# A fitted model's guesses for possibly hypothetical materials

According to ML-r2SCAN, from the Fermi surface, AuY2O3 (Immm) has a ⟨ω_p⟩ of 3.8 eV. According to ML-DFT-r2SCAN, tetragonal CoCu2Ni2Ru2 (#139) has a Drude plasma frequency of 4.8 eV. According to ML-r2SCAN+rVV10, orthorhombic Ba6In6Te7Cl5 (#59) has a Drude plasma frequency of 1.6 eV. According to ML-DFT-r2SCAN, tetragonal Al3GeP2 (#119) has a Drude plasma frequency of 3.5 eV. According to ML-DFT-r2SCAN, hexagonal Y2Mg6Ag3 (#189) has a Drude plasma frequency of 4.3 eV. According to ML-DFT-r2SCAN, Co4Ni (P213) has a Drude plasma frequency of 5.0 eV. At the ML-r2SCAN+rVV10 level, Mg3Ti20N17 (P6/m) shows a Drude plasma frequency of 2.1 eV. According to ML-r2SCAN, from the Fermi surface, monoclinic Si2Ni4Mo2P3 (#14) has a ⟨ω_p⟩ of 2.3 eV. According to ML-DFT-r2SCAN, tetragonal SrY2ScIn4Ir2 (#107) has a Drude plasma frequency of 3.5 eV. According to ML-DFT-r2SCAN, rhombohedral Tl8GeTe4As3 (#166) has a Drude plasma frequency of 4.0 eV. According to ML-DFT-r2SCAN, ScTi2Ni2Pt (P4/mmm) has a Drude plasma frequency of 3.9 eV. At the ML-r2SCAN+rVV10 level, tetragonal BaBi2Sb (#123) shows a Drude plasma frequency of 6.5 eV.